BAs(001)/PdCu interface
functional: ML-r2SCAN with HSE06 band edges
remark: this method failed a lab check
n-type Schottky barrier height: 1.40 eV

GaP(001)/ScPt3 interface
functional: ML-r2SCAN with HSE06 band edges
remark: this method failed a lab check
n-type Schottky barrier height: 1.04 eV

H-terminated diamond(110)/ScPd interface
functional: ML-r2SCAN with HSE06 band edges
remark: this method failed a lab check
n-type Schottky barrier height: 4.69 eV

4H-SiC(0001)/ScCo interface
functional: ML-r2SCAN with HSE06 band edges
remark: this method failed a lab check
n-type Schottky barrier height: 1.26 eV

4H-SiC(000-1)/Pd5B2 interface
functional: ML-r2SCAN with HSE06 band edges
remark: this method failed a lab check
n-type Schottky barrier height: 1.17 eV

Si(001)/RhGa interface
functional: ML-r2SCAN with HSE06 band edges
remark: this method failed a lab check
n-type Schottky barrier height: 0.63 eV

AlN(10-10)/TiAl2 interface
functional: ML-r2SCAN with HSE06 band edges
remark: this method failed a lab check
n-type Schottky barrier height: 2.48 eV

Zr2Ag on InAlP2(001)
functional: ML-r2SCAN with HSE06 band edges
remark: this method failed a lab check
n-type Schottky barrier height: 0.92 eV

Si(110)/Ti3Rh5 interface, with segregated S
functional: ML-r2SCAN with HSE06 band edges
remark: this method failed a lab check
n-type Schottky barrier height: 0.51 eV

α-Ga2O3(0001)/MgY interface
functional: ML-r2SCAN with HSE06 band edges
remark: this method failed a lab check
n-type Schottky barrier height: -0.10 eV

ZnO(000-1)/CuTe interface
functional: ML-r2SCAN with HSE06 band edges
remark: this method failed a lab check
n-type Schottky barrier height: 1.35 eV

AlN(0001)/YPb3 interface
functional: ML-r2SCAN with HSE06 band edges
remark: this method failed a lab check
n-type Schottky barrier height: 2.38 eV

diamond(111)/Pt3Si interface
functional: ML-r2SCAN with HSE06 band edges
remark: this method failed a lab check
n-type Schottky barrier height: 4.43 eV

LaIr5 on SiGe(001)
functional: ML-r2SCAN with HSE06 band edges
remark: this method failed a lab check
n-type Schottky barrier height: 0.66 eV

NbB on GaN(000-1)
functional: ML-r2SCAN with HSE06 band edges
remark: this method failed a lab check
n-type Schottky barrier height: 0.20 eV

4H-SiC(000-1)/LaSn3 interface
functional: ML-r2SCAN with HSE06 band edges
remark: this method failed a lab check
n-type Schottky barrier height: 2.49 eV

ZnSe(001)/ScRe2 interface
functional: ML-r2SCAN with HSE06 band edges
remark: this method failed a lab check
n-type Schottky barrier height: 0.83 eV

InGaP2(001)/Lu3Si5 interface
functional: ML-r2SCAN with HSE06 band edges
remark: this method failed a lab check
n-type Schottky barrier height: 0.56 eV

CaGe on 4H-SiC(000-1)
functional: ML-r2SCAN with HSE06 band edges
remark: this method failed a lab check
n-type Schottky barrier height: 2.56 eV

H-terminated diamond(001)/Ta3B4 interface
functional: ML-r2SCAN with HSE06 band edges
remark: this method failed a lab check
n-type Schottky barrier height: 4.91 eV

CdS(0001)/Cr3Ge interface
functional: ML-r2SCAN with HSE06 band edges
remark: this method failed a lab check
n-type Schottky barrier height: -0.03 eV

O-terminated diamond(111)/Ta5Si3 interface
functional: ML-r2SCAN with HSE06 band edges
remark: this method failed a lab check
n-type Schottky barrier height: 3.29 eV

CdSe(0001)/NiBi2 interface
functional: ML-r2SCAN with HSE06 band edges
remark: this method failed a lab check
n-type Schottky barrier height: -0.08 eV

Si(111)/Er2Pt interface, with segregated N
functional: ML-r2SCAN with HSE06 band edges
remark: this method failed a lab check; 4f levels left out
n-type Schottky barrier height: 0.39 eV